Estimates for ideal, clean interfaces

formula, theory, work of separation [J/m^2]
F-43m AlAs(111)A on R-3m Ba2NF(0001), ML-estimated r2SCAN+rVV10, 1.3
tetragonal BaTiO3(100) with a monoclinic BiSe2(100) overlayer, ML-estimated r2SCAN+rVV10, 0.6